Machine-learning estimates, not calculations

compound	method	remark	ideal work of separation [J/m²]
W₂C (010) on top of Nb₂AlC (0001)	surrogate r2SCAN+rVV10	-	5.51
Zr(0001) on PbF2(110) (fluorite structure)	surrogate r2SCAN+rVV10	this method failed a lab check: a work of adhesion's change between two substrates	2.48
YSi (010) on top of ZrTe₂ (0001)	surrogate r2SCAN+rVV10	-	1.31
BaBiO₃ (001) on top of ilmenite-type CaSnO₃ (011̄2)	surrogate r2SCAN+rVV10	-	1.19
Cu (100) on top of LaSn₃ (100)	surrogate r2SCAN+rVV10	-	2.24
KAs (010) on top of Al₅C₃N (0001)	surrogate r2SCAN+rVV10	-	0.32
Cr₅B₃ (101) on top of Sc₅Si₃ (101̄0)	surrogate r2SCAN+rVV10	-	4.12
Pt (111) on top of PtF₄ (010)	surrogate r2SCAN+rVV10	this method failed a lab check: work of separation	1.2
ReO₃ (110) covered by Os (0001)	surrogate r2SCAN+rVV10	this method has passed no lab check, and failed one on pairs that react	1.11
Li(110) on PtCoO2(01−12) (delafossite structure)	surrogate r2SCAN+rVV10	this method has passed no lab check, and failed one on pairs that react	2.65
Ti (0001) on top of TlCl (110)	surrogate r2SCAN+rVV10	this method failed a lab check: work of separation	1.65
HfS₂ (0001) on top of ε-GaSe (0001)	surrogate r2SCAN+rVV10	-	0.29
Sc₅Ge₃ (101̄0) on top of HfN (100)	surrogate r2SCAN+rVV10	-	2.35
CoSi (111) on top of 6H SiC (0001)B	surrogate r2SCAN+rVV10	this method failed a lab check: work of separation	4.05
Pd₃B (001) on top of cubic LaAlO₃ (110)	surrogate r2SCAN+rVV10	this method failed a lab check: work of separation	1.72
B₁₃C₂ (011̄2) on top of ZnSe (110)	surrogate r2SCAN+rVV10	this method failed a lab check: work of separation	1.17
V₃Sn (100) on top of SrNbO₃ (010)	surrogate r2SCAN+rVV10	-	2.67
Mg (101̄0) on top of TaAs (101)	surrogate r2SCAN+rVV10	-	1.82
CuAu (110) on top of IrO₂ (100)	surrogate r2SCAN+rVV10	-	2.04
PtSi (100) on top of NbAs (103)	surrogate r2SCAN+rVV10	-	1.94
Nb₅Ge₃ (110) on top of Nb (110)	surrogate r2SCAN+rVV10	-	4.04
Ag (111) on top of BaS (100)	surrogate r2SCAN+rVV10	this method failed a lab check: work of separation	0.67
Pd(111) on GaN(10−10) (wurtzite structure)	surrogate r2SCAN+rVV10	this method failed its lab check	2.37
Fm-3m TaN(100) on P42/mnm CoGa3(001)	surrogate r2SCAN+rVV10	-	2.53
NaF (001) covered by Pt (001)	surrogate r2SCAN+rVV10	this method failed a lab check: a work of adhesion's change between two substrates	0.45
PtGe₂ (110) on top of MgAl₂O₄ (110)	surrogate r2SCAN+rVV10	this method failed a lab check: work of separation	1.04
Ho₂O₂Se (011̄1) on top of RbNdS₂ (101̄4)	surrogate r2SCAN+rVV10	-	0.61
Pt (110) on top of La₂Pd₂O₅ (110)	surrogate r2SCAN+rVV10	this method failed a lab check: work of separation	2.06
CuAu₃ (110) on top of Ir (110)	surrogate r2SCAN+rVV10	-	4.44
BiI₃ (011̄2) on top of LaN (100)	surrogate r2SCAN+rVV10	-	0.6
MgSiN₂ (100) on top of AlGaN₂ (010) [wurtzite (10-10)]	surrogate r2SCAN+rVV10	-	4.13
AlB2-type YSi₂ (101̄1) on top of NaI (110)	surrogate r2SCAN+rVV10	this method failed a lab check: work of separation	0.36